# Surrogate-model predictions for possibly hypothetical materials

* TiAl(110) [P4/mmm] contact to Ba₃Nb₂O₈(011̄2) [R3̄m], fit 2: ML-r2SCAN+rVV10 with HSE06 band edges (remark: this method failed a lab check) electron barrier 1.58 eV
* Co₂FeAl(110) [Fm3̄m] contact to Cu₂CdGeTe₄(001) [I4̄2m]: ML-r2SCAN+rVV10 with HSE06 band edges (remark: this method failed a lab check) electron barrier 0.33 eV
* Al(110) [Fm3̄m] contact to ScAlCO(101̄1) [R3̄m]: ML-r2SCAN+rVV10 with HSE06 band edges (remark: this method failed a lab check) electron barrier 0.47 eV
* Pm-3m LuMg(110) on R-3m KPrTe2(0001), fit 3: ML-r2SCAN+rVV10 with HSE06 band edges (remark: this method failed a lab check; 4f levels left out) electron barrier 1.69 eV
* MoP(0001) [P6̄m2] contact to Bi₂GeO₅(110) [Cmc2₁]: ML-r2SCAN+rVV10 with HSE06 band edges (remark: this method failed a lab check) electron barrier 0.66 eV
* IrO₂(100) [P4₂/mnm] contact to NaI(100) [Fm3̄m]: ML-r2SCAN+rVV10 with HSE06 band edges (remark: this method failed a lab check) electron barrier 2.52 eV
* I41md NbP(103) on P63/mmc SrIn2P2(0001): ML-r2SCAN+rVV10 with HSE06 band edges (remark: this method failed a lab check) electron barrier 0.86 eV
* TbAs(100) [Fm3̄m] contact to Mg₃P₂(110) [Ia3̄]: ML-r2SCAN+rVV10 with HSE06 band edges (remark: this method failed a lab check; 4f levels left out) electron barrier 0.77 eV
* YSi₂(101̄0) [P6/mmm] contact to Sb₂S₃(100) [Pnma]: ML-r2SCAN+rVV10 with HSE06 band edges (remark: this method failed a lab check) electron barrier 0.43 eV
* PrMg(110) [Pm3̄m] contact to Al₂O₃(011̄2) [R3̄c]: ML-r2SCAN+rVV10 with HSE06 band edges (remark: this method failed a lab check; 4f levels left out) electron barrier 3.13 eV
* NdZn(110) [Pm3̄m] contact to Ge₄As₂Te₇(0001) [R3̄m]: ML-r2SCAN+rVV10 with HSE06 band edges (remark: this method failed a lab check; 4f levels left out) electron barrier 0.02 eV
* P42/mnm MoO2(100) on Cmc21 Y3GaO6(110): ML-r2SCAN+rVV10 with HSE06 band edges (remark: this method failed a lab check) electron barrier 3.02 eV
* Bi(011̄2) [R3̄m] contact to LaTaO₄(011) [P2₁/c]: ML-r2SCAN+rVV10 with HSE06 band edges (remark: this method failed a lab check) electron barrier 1.38 eV
* Mg(101̄0) [P6₃/mmc] contact to NbO₂(101) [I4₁/a]: ML-r2SCAN+rVV10 with HSE06 band edges (remark: this method failed a lab check) electron barrier 0.32 eV
* Tc(0001) [P6₃/mmc] contact to CaPtF₆(112̄0) [R3̄], fit 2: ML-r2SCAN+rVV10 with HSE06 band edges (remark: this method failed a lab check) electron barrier 1.18 eV
* Pmmn Cu3Sn(001) on Pm-3m SrTiO3(100): ML-r2SCAN+rVV10 with HSE06 band edges (remark: this method failed a lab check) electron barrier 0.37 eV
* Mo(111) [Im3̄m] contact to Te(101̄0) [P3₁21]: ML-r2SCAN+rVV10 with HSE06 band edges (remark: this method failed a lab check) electron barrier 0.31 eV
* TiO(201̄) [C2/m] contact to TiO₂(100) [P4₂/mnm]: ML-r2SCAN+rVV10 with HSE06 band edges (remark: this method failed a lab check) electron barrier 0.43 eV
* Mg(101̄0) [P6₃/mmc] contact to Y₂O₃(110) [Ia3̄]: ML-r2SCAN+rVV10 with HSE06 band edges (remark: this method failed a lab check) electron barrier 1.11 eV
* Ni₃N(0001) [P6₃22] contact to NaBr(100) [Fm3̄m]: ML-r2SCAN+rVV10 with HSE06 band edges (remark: this method failed a lab check) electron barrier 1.45 eV
* TiN(100) [Fm3̄m] contact to Ca₂Ge(001) [Pnma]: ML-r2SCAN+rVV10 with HSE06 band edges (remark: this method failed a lab check) electron barrier 0.65 eV
* Pnma Co2Si(001) on F-43m BP(110): ML-r2SCAN+rVV10 with HSE06 band edges (remark: this method failed a lab check) electron barrier 1.27 eV
* Pd₂B(101) [Pnnm] contact to SrSnO₃(001) [Pnma]: ML-r2SCAN+rVV10 with HSE06 band edges (remark: this method failed a lab check) electron barrier 0.46 eV
* Pd₃Te₂(110) [Cmcm] contact to TiO₂(101) [P4₂/mnm]: ML-r2SCAN+rVV10 with HSE06 band edges (remark: this method failed a lab check) electron barrier 0.76 eV
* Mo₃Ga(111) [Pm3̄n] contact to BaNiO₃(101̄0) [P6₃/mmc]: ML-r2SCAN+rVV10 with HSE06 band edges (remark: this method failed a lab check) electron barrier 0.41 eV
* NbB₂(101̄1) [P6/mmm] contact to BiF₃(100) [Pnma]: ML-r2SCAN+rVV10 with HSE06 band edges (remark: this method failed a lab check) electron barrier 1.67 eV
* Ti₂AlC(0001) [P6₃/mmc] contact to Ag₂SeO₄(111) [Fddd]: ML-r2SCAN+rVV10 with HSE06 band edges (remark: this method failed a lab check) electron barrier 0.01 eV
* Li(100) [Im3̄m] contact to PbZrO₃(001) [Pbam]: ML-r2SCAN+rVV10 with HSE06 band edges (remark: this method failed a lab check) electron barrier -0.04 eV
* Fm-3m Ir(110) on Fm-3m GeTe(100): ML-r2SCAN+rVV10 with HSE06 band edges (remark: this method failed a lab check) electron barrier 0.39 eV
* Zr₃Si(100) [P4₂/n] contact to GaGeTe(0001) [R3̄m]: ML-r2SCAN+rVV10 with HSE06 band edges (remark: this method failed a lab check) electron barrier 0.72 eV
* Fm-3m Ca(100) on F-43m AlSb(110): ML-r2SCAN+rVV10 with HSE06 band edges (remark: this method failed a lab check) electron barrier 0.75 eV
* Fm-3m Fe3Si(110) on R-3m MgCr2Se4(0001): ML-r2SCAN+rVV10 with HSE06 band edges (remark: this method failed a lab check) electron barrier 0.38 eV